{"compound": "Sr2ZnBiP", "space_group": "P21/m", "system": "Ir on Sr's site", "method": "ML-r²SCAN+rVV10 with HSE06 band edges", "remark": "further charges may be stable", "E(-1/0) - E_VBM [eV]": 0.30}
{"compound": "PtTeO4", "space_group": "C2/m", "system": "N on Te's site", "method": "ML-HSE06", "remark": "further charges may be stable", "E(-1/0) - E_VBM [eV]": 1.10}